{"compound": "Te4Mo2W5Se10", "space_group": "P-6m2", "method": "ML-r2SCAN+rVV10", "remark": "without LO-TO splitting", "top zone-centre optical mode [cm^-1]": 330}
{"compound": "(CH8S5)(C4S5)", "space_group": "P2_1", "method": "ML-r2SCAN", "remark": "without LO-TO splitting", "top zone-centre optical mode [cm^-1]": 2659}
{"compound": "Ru2Sr4TeO12", "space_group": "C2/m", "method": "ML-r2SCANh", "remark": "without LO-TO splitting", "top zone-centre optical mode [cm^-1]": 809}
{"compound": "Zn5TeSe4", "space_group": "I-4m2", "method": "ML-r2SCAN+rVV10", "remark": "without LO-TO splitting", "top zone-centre optical mode [cm^-1]": 233}
{"compound": "CdNaAsO4", "space_group": "Pnma", "method": "ML-r2SCAN", "remark": "without LO-TO splitting", "top zone-centre optical mode [cm^-1]": 869}
{"compound": "AlOF", "space_group": "P41212", "method": "ML-r2SCAN", "remark": "without LO-TO splitting", "top zone-centre optical mode [cm^-1]": 879}
{"compound": "Np3Lu3Ra6Cs4Se4O32", "space_group": "I4/m", "method": "ML-r2SCAN", "remark": "without LO-TO splitting", "top zone-centre optical mode [cm^-1]": 775}
{"compound": "Cr4Ti5GeS18", "space_group": "P-1", "method": "ML-r2SCAN+U", "remark": "without LO-TO splitting", "top zone-centre optical mode [cm^-1]": 398}